These calculated values have been blurred a little, so none is exact

Task: estimate the approximate HSE06 result for Hf replacing a Si atom next to N substituting for O in quartz (SiO2) (space group P3221).
Answer: reaction energy gain for Hf_Si(0) + N_O(+1) → Hf_Si–N_O(+1) 0.56 eV

Q: What does approximate HSE06 give for Al on the Hf sublattice directly beside substitutional W on the Hf site in HfZrO4 (space group Pc) (an ordered alloy)?
A: The transition level for -1/-2 relative to the VBM is 5.1 eV.

Q: What does approximate HSE06 give for vacancy-mediated Cl_O (V_O partner) carrying total charge +1 in α-Al2O3 (remark: At the highest saddle the closed shell isn't the lowest electronic state)?
A: The migration barrier (within the (0 0 1) plane) is 4.56 eV.

Q: What does approximate HSE06 give for Sn at a site normally held by Ga adjacent to one F atom in an interstitial position in wurtzite GaN (space group P63mc) (remark: F_i can rearrange into a lower defect)?
A: The binding energy (positive if they attract) (Sn_Ga(+1) + F_i(0) → Sn_Ga–F_i(+1)) is 0.53 eV.